Ca2HgC (P63/mmc) by ML-r2SCAN => modulus of rigidity 17.7 GPa
TiTl/a-ZrO2 by ML-r2SCAN (remark: a learned potential made the glass; this method failed a lab check) => effective workfunction Φ_eff 3.80 eV
(010) TiNbAlMo surface (Pm, no. 6) by ML-r2SCAN => γ_surf 2.27 J/m2
BaSr2CaSi2O8 (P-3m1), K on Ba's site by ML-HSE06 (remark: further charges may be stable) => (0/-) thermodynamic transition level above the valence band edge 0.63 eV
glassy Hf0.52Y0.39Si0.09O1.8 by ML-r2SCAN+rVV10 (remark: a learned potential made the glass) => dens. 7.28 g/cc
MoRuSe4 homobilayer by ML-r2SCAN+rVV10 (remark: this method failed a lab check) => work of separation 0.354 J/m2
AgPdGdO4 (Imma), (110) surface, from the bulk band edges by ML-HSE06 => IP 5.64 eV
Hf(10-10)/LiI(100) by ML-r2SCAN+rVV10 with HSE06 band edges (remark: this method failed a lab check) => Schottky barrier to the conduction band 1.76 eV
amorphous Al0.5Zr0.5O1.5N0.17 on monolayer WSe2 by ML-r2SCAN with hybrid band edges (remark: a learned potential made the glass; this method failed a lab check) => conduction band offset (insulator relative to the semiconductor) 1.18 eV
La3B2SbS9 (P21, no. 4) by ML-r2SCAN, quasi-harmonic to first order => r2SCAN-calculated average linear thermal expansivity at T = 300 K 12.8 ×10⁻⁶ K⁻¹
Sc6Cu10Ni5Sb3 (I-42m, no. 121) by ML-r2SCAN => predicted band-gap energy 0.00 eV
ScTiGe (I4/mmm, no. 139) by ML-r2SCAN (remark: without LO-TO splitting) => maximum zone-center phonon frequency (no LO-TO splitting) 290 1/cm
glassy Sb0.67Si0.28Pb0.05 by ML-r2SCAN+rVV10 (remark: a learned potential made the glass) => formation energy relative to the pure elements 0.16 eV/atom
Nb2VAuN (P4/mmm, no. 123) by ML-r2SCAN => modulus of rigidity 106 GPa
BaF2(111)/Lu2SiO5(11-1) heterojunction by ML-r2SCAN+rVV10 with HSE06 band edges => VBO (film − the substrate) -2.42 eV
Li3BaCaTaN4 (P21, no. 4) by ML-r2SCAN => high-frequency dielectric constant ε∞ 5.16
Mg3Zn4Ni2O9 (C2/c, no. 15), neutral point defect v_O, O-rich by ML-r2SCAN+U => formation enthalpy 4.86 eV
glassy Se0.49Mo0.21S0.16P0.14 by ML-r2SCAN with HSE06's shift (remark: a learned potential made the glass; this method failed a lab check) => predicted band gap energy by the Tauc method 1.73 eV
CsSrYBr6 (P-31c) by ML-r2SCAN+rVV10 => E_f -2.21 eV/atom
Si2Au3As (Fmmm, no. 69) by ML-r2SCAN => E_f 0.05 eV/atom
(001) Pd3SbAs surface (C2/m, no. 12) by ML-r2SCAN => γ_surf 0.71 J/m2
CaCu4Si3 (Pm-3, no. 200) by ML-r2SCAN => E_f -0.21 eV/atom
Gd2O3 (gadolinium oxide) (Pbcn, no. 60), (010) facet by ML-r2SCAN => IP 4.50 eV
HfGeO4 (hafnium germanate) (Cmmm, no. 65) by ML-r2SCAN => mh* 1.70 m₀
Ra2YReO6 (Fm-3m, no. 225) by ML-r2SCAN => bulk modulus B 150 GPa
(112) SiNi4Bi8IrAu surface (C2/m, no. 12) by ML-r2SCAN => vacuum work function 4.23 eV
MgO(100)/Nd2O2S(0001) by ML-r2SCAN+rVV10 (remark: this method failed a lab check) => work of separation 0.81 J/m2
β-In0.5Ga1.5O3/β-Al1.25In0.25Ga0.5O3 heterostructure on a (010) β-Al0.5In0.5GaO3 substrate by an ML model of a dielectric-dependent hybrid + spin-orbit coupling (remark: this method failed a lab check) => VBO (first layer − the second layer) 0.15 eV
Zn0.4375Cd0.5625Se/Cd0.25Mg0.75S0.4375Se0.5625 heterostructure on a (001) InP substrate by ML-HSE06 + spin-orbit coupling (remark: this method failed a lab check) => VBO (first layer − the second layer) 0.78 eV
glassy Se0.54Ga0.35Si0.11 by ML-r2SCAN (remark: a learned potential made the glass) => total dielectric constant (electronic + ionic) 11.4
(103) Y4GaSe3 surface (I4/mmm, no. 139) by ML-r2SCAN => vacuum work function 3.07 eV
KAg3S2 (P-3m1, no. 164) by ML-r2SCAN => predicted band-gap energy 1.91 eV